Task: estimate the ML-DFT (r2SCAN) result for Rb2NaScCl6 in Fm-3m.
Answer: ε∞ (r2SCAN) 2.73

Q: What does ML-hybrid DFT (HSE06) give for a (11-20) slab of Cd4MgTe5 in R3m (from the bulk band edges)?
A: The ionization potential is 5.81 eV.

Q: What does ML-r2SCAN+rVV10 with HSE06 band edges give for K2O(111) with a LaMg3(100) overlayer (remark: this method failed a lab check)?
A: The n-SBH is 1.42 eV.

Task: estimate the ML-r2SCAN+U result for a (100) slab of YbMnBaO5 in C2/c.
Answer: ionization potential 5.23 eV

Task: estimate the ML-DFT (r2SCAN) result for La5Ni2Ge5 in C2/m.
Answer: bulk modulus K 70 GPa

Q: What does ML-RPBE give for a (0001) slab of Co3Si in P63/mmc?
A: The C adsorption energy (RPBE) is 2.27 eV.

Q: What does ML-r2SCAN with HSE06 band edges give for W5Si3 on AlGaN2(0001) (remark: this method failed a lab check)?
A: The n-SBH is 1.66 eV.

Task: estimate the ML-r2SCAN+rVV10 result for a-Ta16.9Bi12.4Si3.3O67.4 (remark: a learned potential made the glass).
Answer: Young's modulus E 69 GPa

Task: estimate the ML-DFT (r2SCAN) result for Hf2Zr12Ti6Ga3 in Cmmm.
Answer: plasma energy ħω_p 2.20 eV

Q: What does ML-hybrid DFT (HSE06) give for a (210) slab of C16H18O8Zn in C2 (from the bulk band edges)?
A: The ionization potential is 6.68 eV.

Task: estimate the ML-r2SCAN+rVV10 result for a-Si21.4Ba8.8Zr3.3Al3.3O63.2 (remark: a learned potential made the glass).
Answer: Young's modulus E 62 GPa

Task: estimate the ML-DFT (r2SCAN) result for Ca3SiO5 in I4/m (at 300 K).
Answer: monoisotopic lattice thermal conductivity 2.90 W/m-K

Q: What does ML-r2SCAN+rVV10 with HSE06 band edges give for Na2O(111) on SnO2(110), fit 2?
A: The valence band offset ΔEv (positive if lower in SnO2) is 2.55 eV.

Task: estimate the ML model of the study of a defect (r2SCAN, against HSE06's band edges) result for Pm_{Ga} in GaP in P63mc (remark: further charges may be stable).
Answer: defect formation energy for a midgap Fermi level, minimized over the allowed atomic chemical potentials 2.66 eV

Q: What does ML-hybrid DFT (HSE06) give for CaBe2As2 in I4/mmm?
A: The optical permittivity ε_opt is 9.5.

Q: What does ML-r2SCAN+rVV10 give for RuPt2 in P4/nmm?
A: The bulk modulus K is 298 GPa.

Q: What does ML-r2SCAN with HSE06 band edges give for a film of GdB2 on CdZnTe2(110) (remark: this method failed a lab check; 4f levels left out)?
A: The n-SBH is 0.41 eV.

Q: What does ML-DFT (r2SCAN) give for Cr3Ni/a-Al2O3 (remark: a learned potential made the glass)?
A: The unrelaxed Wad is 2.11 J/m².

Task: estimate the ML-r2SCAN+U result for SnB4O7 in Cmcm (at 300 K).
Answer: monoisotopic lattice thermal conductivity 8.0 W/m-K

Task: estimate the ML-DFT (r2SCAN) result for a dilute Pd impurity in face-centered tetragonal In.
Answer: E_sol relative to the pure solute element -0.47 eV

Q: What does ML-DFT (r2SCAN) give for TiSi2N4 in P63/mmc?
A: The shear modulus μ is 75 GPa.

Task: estimate the ML-r2SCAN+rVV10 result for the Ga-terminated 211 MAX-type Ti2GaC(0001)/Rh(001) interface (remark: this method failed a lab check).
Answer: work of separation W_sep 4.99 J/m²

Task: estimate the ML-DFT (r2SCAN) result for Ra2PrSbO6 in R-3 (remark: without LO-TO splitting).
Answer: ω_max(Γ) 725 cm-1

Task: estimate the ML-DFT (r2SCAN) result for zirconium-zinc-silver metallic glass (51 at.% Zr, 44 at.% Zn and 5 at.% Ag) (remark: a learned potential made the glass).
Answer: formation energy per atom (E_form) -0.12 eV/atom